Predictions of a model fitted to DFT for materials that may not exist.

We ran ML-r²SCAN+rVV10 on amorphous W₀.₄₁Nb₀.₃₇La₀.₁₈Si₀.₀₄Ox (remark: a learned potential made the glass) and found that its formation energy per atom is -2.71 eV/atom.
When amorphous Zn₀.₃₃In₀.₂₈Sn₀.₂₃Ga₀.₁₆Ox is calculated with ML-r²SCAN+rVV10 (remark: a learned potential made the glass), the formation energy per atom is -1.75 eV/atom.
When amorphous Si₀.₂₀₇B₀.₇₉₃:H (18 at.% H, 1.544 g/cc) is calculated with ML-r²SCAN+rVV10 (remark: a learned potential made the glass), the formation energy per atom is 0.23 eV/atom.
We ran ML-r²SCAN+rVV10 on amorphous Zn₀.₅Ge₀.₂₈Sn₀.₂₂Ox (remark: a learned potential made the glass) and found that its formation energy per atom is -1.68 eV/atom.
We ran ML-r²SCAN+rVV10 on amorphous Hf79Ti13La8 oxide (remark: a learned potential made the glass) and found that its formation energy per atom is -3.70 eV/atom.
When amorphous Fe82La18 oxide is calculated with ML-r²SCAN+rVV10 (remark: a learned potential made the glass), the formation energy per atom is -2.42 eV/atom.
We ran ML-r²SCAN+rVV10 on amorphous indium gallium zinc oxide (In₀.₅₈Ga₀.₂₄Zn₀.₁₈O₁.₄₁) (remark: a learned potential made the glass) and found that its formation energy per atom is -1.80 eV/atom.
We ran ML-r²SCAN+rVV10 on amorphous Bi47N32Zr21 oxide (remark: a learned potential made the glass) and found that its formation energy per atom is -1.89 eV/atom.